Compound	Space group	System	Theory	ω at 50% κph accumulation [cm-1]
SnGeSi2	I-42d	at 300 K	ML-DFT-r2SCAN	50.4
Ca2IrPtF12	I4mm	T = 300 K	ML-r²SCAN+U	39.5
Zn2ZrTi3O10	P21/c	T = 300 K	ML-DFT-r2SCAN	61.1
SrZnOSe	P212121	T = 300 K	ML-DFT-r2SCAN	45.6
KNa2CoNi4B6O20	P-1	T = 300 K	ML-r²SCAN+U	79.8
Bi3W3N2O12	P1	T = 300 K	ML-DFT-r2SCAN	37.6
Ba3Ni5PbF18	I-4	T = 300 K	ML-r²SCAN+U	35.3
SrPd2O3	Cmmm	T = 300 K	ML-DFT-r2SCAN	71.3
InAl2TiO6	R-3	T = 300 K	ML-r²SCAN+U	77.0
Pt4SeS3	I-42m	T = 300 K	ML-r²SCAN+rVV10	57.9
Cs2RhF5	Pnma	T = 300 K	ML-r²SCAN+U	30.5
NaMn16O32	Pm	at 300 K	ML-DFT-r2SCAN	85.9